Estimates only: a machine-learned model predicted what each named method would give, and no value below is a calculation or measurement. Some random noise has been added.

Applied to the Pt(111)/B-terminated ReB2(0001) junction incorporating an amount of F equivalent to 0.57 ML (remark: not checked against measurements), ML-DFT (r2SCAN) gives the relaxed work of separation as 0.6 J/m^2.
The separation energy per unit area (after relaxation, impurity kept on the side that minimizes the energy) that ML-DFT (r2SCAN) assigns to a film of Ta(110) on AlF3(10-10) with C impurities at 1.1e15 cm⁻² at the interface (remark: not checked against measurements) is 1.1 J/m^2.
If ML-hybrid DFT (HSE06) is used for a monovacancy with one Be and three Sn substituted in its first shell in diamond-cubic Ge (Fd-3m, No. 227) (remark: all defects neutral), the resulting cumulative binding energy is 2.66 eV.
Within the ML-DFT (r2SCAN) approximation, the relaxed film-substrate work of separation for the Ir(001)/Nb2C(01-11) interface with 9.0e14 atoms/cm² of O (remark: not checked against measurements) takes the value 0.91 J/m^2.
Note on a complex of an interstitial vanadium atom and an interstitial cobalt atom in silicon: association energy (positive if bound) for neutral pair from neutral constituents with ML-hybrid DFT (HSE06) is about 1.3 eV.
Q: What is the ML-DFT (r2SCAN) relaxed work of separation (cost per unit area of detaching the film, with the impurity on the more favourable face) for Co(0001) in contact with AlN(10-10) across an interface containing 4.1 atoms of Mn per square nanometre (remark: not checked against measurements)? A: about 2.76 J/m^2.
Checked the ML-hybrid DFT (HSE06) binding energy (neutral pair from neutral constituents, positive = bound) for a Re substitutional on In adjacent to a Sn substitutional on In (Re_In–Sn_In) in bixbyite indium sesquioxide (#206) and got -1.1 eV.
ML-DFT (r2SCAN) | Yb3Ge5 on Ge(001) with a single Mo interstitial at the interface (remark: an idealized interface) | interfacial segregation energy (energy at the preferred interface site, taking the semiconductor interior as zero) | about -2.2 eV
System: an overlayer of RuAl(110) on LaAlO3(10-14) with 1/4 ML of H at the buried interface (remark: not checked against measurements); functional: ML-DFT (r2SCAN); impurity-modified work of separation: 1.2 J/m^2.
Evaluating the E_bind (neutral defects, positive if bound) for a vacancy of P next to Al on In's site in zinc-blende InP (F-43m) with ML-hybrid DFT (HSE06) gives 0.2 eV.
[ML-DFT (r2SCAN)] The segregation energy (final minus initial energy as the dopant leaves the semiconductor interior for the best interface site) for the Ge_Si substitutional defect at the buried interface of ScPd3-covered Si(111) (remark: an idealized interface) is 0.1 eV.
This section concerns interstitial F next to interstitial Ru in rutile TiO2 (P42/mnm), whose E_bind (neutral pair from neutral constituents, > 0 is attractive) in ML-hybrid DFT (HSE06) is about 3.1 eV.
ML-hybrid DFT (HSE06) | In on Si's site next to Re on Ge's site in zinc-blende SiGe (F-43m, an ordered alloy) | association energy (neutral pair from neutral constituents, positive means attraction) | -0.1 eV
For the Bi-on-Ge substitution at the junction of PtGe2 (CaCl2 type) and Ge(111) (remark: an idealized interface), we find the ML-DFT (r2SCAN) best-site segregation energy (interface minus semiconductor interior) to be -1.5 eV.
The entry for the In(101)-on-CeO2(111) interface carrying 1.3e15 atoms/cm² of H (remark: not checked against measurements) records the ML-DFT (r2SCAN) relaxed work of separation as 0.0 J/m^2.
Checked the ML-hybrid DFT (HSE06) incremental interstitial binding energy for interstitial Ti held at a complex of one vacancy and three Ga on adjoining lattice sites in diamond cubic Si (Fd-3m) (remark: all defects neutral) and got 2.01 eV.
Q: What is the ML-hybrid DFT (HSE06) binding energy (positive if they attract) (between neutral defects) for a vacancy of Se next to interstitial Mo in 2H-WSe2 (P63/mmc)? A: about 3.2 eV.
